According to ML-DFT (r2SCAN), Ca4Y2Co3CuAg2O12 in P-1 has a shear modulus of 45.2 GPa.
At the ML-hybrid DFT (HSE06) level, Y3CuTe5 in Cm shows a predicted band gap of 0.88 eV.
At the ML-HSE06+SOC level, the AlP/AlGaP (Al content 18.75%) heterojunction, pseudomorphic on GaP0.9375Sb0.0625(110) (remark: this method failed a lab check) shows an electron barrier from the first layer into the second of 0.50 eV.
At the ML-hybrid DFT (HSE06) level, Ba2 Cu1 O6 W1 (110) in Fm-3m (from the bulk band edges) shows an ionization energy of 7.04 eV.